Calculated results with some random noise added

{"formula": "Al2O3", "sg": "C2/m", "case": "interstitial Co diffusion, θ-phase, charge 0, unpaired electrons: 1", "xc": "approximate r2SCAN", "hopping barrier for long-range diffusion (along [0 1 0]) [eV]": 0.3}
{"formula": "monoclinic HfO2", "case": "Al_Hf substitutional defect with the Y-on-Hf substitution as its nearest neighbour", "xc": "approximate HSE06", "association energy for Al_Hf(-1) + Y_Hf(-1) → Al_Hf–Y_Hf(-2) [eV]": -0.1}